Predictions of a model fitted to DFT for possibly hypothetical materials

[ML-r2SCAN] CuPdSe2 (Pmna): imaginary part of the interband dielectric function at 0.75 eV = 9.4
[ML-r2SCAN] Sr₇LaCo₈Rh₄ (Cm): imaginary part of the interband dielectric function at 0.75 eV = 29.3
[ML-r2SCAN] AgAu₅Ge (P4/mmm): imaginary part of the interband dielectric function at 0.75 eV = 42.5
[ML-r2SCAN] CaBe₁₃ (Fm3̄c): imaginary part of the interband dielectric function at 0.75 eV = 25.6
[ML-r2SCAN] Li₂PdSi (P4/mmm): imaginary part of the interband dielectric function at 0.75 eV = 26.4
[ML-r2SCAN] B₃AgAl₂ (P4/mmm): imaginary part of the interband dielectric function at 0.75 eV = 45.1
[ML-r2SCAN] TiNiCuSn (F4̄3m): imaginary part of the interband dielectric function at 0.75 eV = 14.3
[ML-r2SCAN] Al₂MnSi (P4/mmm): imaginary part of the interband dielectric function at 0.75 eV = 26.2
[ML-r2SCAN] Fe6Mg2O (I4/mmm): imaginary part of the interband dielectric function at 0.75 eV = 43.3
[ML-r2SCAN] SnTaAu4 (F-43m): imaginary part of the interband dielectric function at 0.75 eV = 42.9
[ML-r2SCAN] Ca₄SP (P4/mmm): imaginary part of the interband dielectric function at 0.75 eV = 0.93
[ML-r2SCAN] HfNiZn (I4mm): imaginary part of the interband dielectric function at 0.75 eV = 31.4
[ML-r2SCAN] Mo3Ag2Si5 (P4mm): imaginary part of the interband dielectric function at 0.75 eV = 20.4
[ML-r2SCAN] LuCu₂Pt (Fm3̄m): imaginary part of the interband dielectric function at 0.75 eV = 40.5
[ML-r2SCAN+rVV10] SrAgSb₂ (P4/nmm): imaginary part of the interband dielectric function at 0.75 eV = 32.4
[ML-r2SCAN] Hf2Pd3Au3 (Pmmm): imaginary part of the interband dielectric function at 0.75 eV = 17.1
[ML-r2SCAN] Hf6Au16Ge7 (Fm-3m): imaginary part of the interband dielectric function at 0.75 eV = 52
[ML-r2SCAN] SrYAg (I4mm): imaginary part of the interband dielectric function at 0.75 eV = 37.7
[ML-r2SCAN] Sc₂Mn₂Ga (Immm): imaginary part of the interband dielectric function at 0.75 eV = 40.6
[ML-r2SCAN] Au6Sc2Ge (C2/m): imaginary part of the interband dielectric function at 0.75 eV = 49.2
[ML-r2SCAN+rVV10] TaCrCu₄Ge₄Te₈ (P4mm): imaginary part of the interband dielectric function at 0.75 eV = 15.3
[ML-r2SCAN+rVV10] Ta10NiSe3 (Pm): imaginary part of the interband dielectric function at 0.75 eV = 49.1
[ML-r2SCAN] TiYRhAg (P3m1): imaginary part of the interband dielectric function at 0.75 eV = 49.1
[ML-r2SCAN] ScInGa₃ (I4mm): imaginary part of the interband dielectric function at 0.75 eV = 58
[ML-r2SCAN] Ba₂Zn₂Al₃ (C2/m): imaginary part of the interband dielectric function at 0.75 eV = 29.9
[ML-r2SCAN] La₂Y₂Nb₅Fe₈Cu (P4mm): imaginary part of the interband dielectric function at 0.75 eV = 54
[ML-r2SCAN+rVV10] BaAu₆Sb₂ (Immm): imaginary part of the interband dielectric function at 0.75 eV = 28.8
[ML-r2SCAN] Sr₄MgGa₄Ag₆Pd (C2): imaginary part of the interband dielectric function at 0.75 eV = 54
[ML-r2SCAN] KCa₂Ag₄ (Immm): imaginary part of the interband dielectric function at 0.75 eV = 29.9
[ML-r2SCAN] LaPt₂GeSi (Pmn2₁): imaginary part of the interband dielectric function at 0.75 eV = 40.6
[ML-r2SCAN] Ta₂NiAs (Amm2): imaginary part of the interband dielectric function at 0.75 eV = 32.8
[ML-r2SCAN] Zr2NIr (Fm-3m): imaginary part of the interband dielectric function at 0.75 eV = 36.8